Surrogate-model predictions

| compound | space group | system | method | remark | result |
|---|---|---|---|---|---|
| hexagonal La2O3 | - | O_i defect as a nearest neighbour of a single Ni interstitial | surrogate HSE06 | shallow levels aren't counted | thermodynamic charge transition level (-2/-4) from the valence band 5.24 eV |
| quartz-type GeO2 | - | nearest-neighbour pair of N on the O sublattice and Cu at an interstitial site | surrogate HSE06 | shallow levels aren't counted | thermodynamic +1/0 level above the valence band 2.53 eV |
| beta-Si3N4 | - | first-neighbour pair formed by the K_Si substitutional defect and Nb on the Si sublattice | estimated HSE06 | shallow levels aren't counted | energy of the +2/+1 transition above the valence band top 0.41 eV |
| wurtzite GaN | - | silicon substituting for nitrogen next to a manganese interstitial | estimated HSE06 | shallow levels aren't counted | transition level for 0/-1 relative to the VBM 3.15 eV |
| cubic boron monoarsenide | - | defect pair of a Ge atom occupying a B lattice site and an interstitial vanadium atom | ML-HSE06 | shallow levels aren't counted | E(2+/+) - E_VBM 0.85 eV |
| c-In2O3 | - | Li at an interstitial site in the first coordination shell of one S atom in place of a host O atom | ML-estimated HSE06 | shallow levels aren't counted | transition level for +5/+3 relative to the VBM 0.53 eV |
| cubic Y2O3 | Ia-3 | vacancy of Y next to interstitial Mn | ML-estimated HSE06 | shallow levels aren't counted | +3/+2 thermodynamic level (from VBM) 0.59 eV |
| tungstenite (WS2) | P63/mmc | Cu-on-W substitution adjacent to N on the S sublattice | ML-predicted HSE06 | shallow levels aren't counted | transition level for -2/-3 relative to the VBM 1.31 eV |
| Hf0.5Zr0.5O2 in hafnia's polar orthorhombic form, with Hf and Zr in alternate (001) planes | - | Ti on Hf's site next to interstitial Fe | ML-HSE06 | shallow levels aren't counted | +3/+2 level, VBM-referenced 1.82 eV |
| 4H-SiC | - | Zn_Si substitution next to interstitial O | ML-HSE06 | shallow levels aren't counted | energy of the 0/-1 transition above the valence band top 0.75 eV |
| β-Ga2O3 | - | extra, interstitial chlorine atom paired with a lithium atom at an interstitial site | ML-HSE06 | shallow levels aren't counted | E(+1/0) − E_VBM 3.04 eV |
| zinc-blende InP | - | N on P's site next to a vacancy of In | ML-estimated HSE06 | shallow levels aren't counted | transition level above valence band (-1/-2) 0.65 eV |
| monoclinic ZrO2 | - | nearest-neighbor pair of phosphorus in place of one zirconium atom and a boron atom occupying a zirconium site | ML-HSE06 | shallow levels aren't counted | ε(-2/-4) − E_V 5.05 eV |
| alpha-SnO | P4/nmm | Ag substituting for Sn as a nearest neighbour of a single N atom replacing O | ML-estimated HSE06 | shallow levels aren't counted | 0/-1 ionization level above the VBM 0.48 eV |
| wurtzite BeO | - | complex of Lu substituting for Be and an empty O lattice site at nearest-neighbour separation | estimated HSE06 | shallow levels aren't counted | transition level above valence band (+2/+1) 3.23 eV |
| zinc-blende GaAs | - | complex of silicon substituting for gallium and a chlorine interstitial | surrogate HSE06 | shallow levels aren't counted | ε(+2/0) referenced to the valence band edge 0.37 eV |
| α-quartz SiO2 | - | Be on Si's site next to Na on Si's site | estimated HSE06 | shallow levels aren't counted | thermodynamic 0/-1 level above the valence band 2.12 eV |
| rutile SnO2 | - | nearest-neighbor pair of a H interstitial and Cu replacing a Sn atom | ML-estimated HSE06 | shallow levels aren't counted | transition level above valence band (+1/0) 0.45 eV |
| θ-Al2O3 | - | Al on O's site next to Sb on Al's site | ML-estimated HSE06 | shallow levels aren't counted | transition level above valence band (+3/+2) 2.73 eV |
| rhombohedral perovskite LaAlO3 | - | complex of Se at an O site and Se in place of one O atom | surrogate HSE06 | shallow levels aren't counted | thermodynamic charge transition level (+2/0) from the valence band 1.73 eV |
| germanium | - | S on Ge's site next to interstitial Li | ML-estimated HSE06 | shallow levels aren't counted | energy of the +1/-1 transition above the valence band top 0.73 eV |
| monoclinic HfO2 | P21/c | interstitial N next to interstitial N | ML-HSE06 | shallow levels aren't counted | 0/-2 level relative to the VBM 3.18 eV |
| cubic BN | - | As_B substitutional defect directly beside the H_i defect | estimated HSE06 | shallow levels aren't counted | location of ε(+1/0) above the valence band edge 4.74 eV |
| orthorhombic Si2N2O | - | Cd replacing a Si atom paired with substitutional Ga on the O sublattice | ML-predicted HSE06 | shallow levels aren't counted | transition level for +2/+1 relative to the VBM 1.42 eV |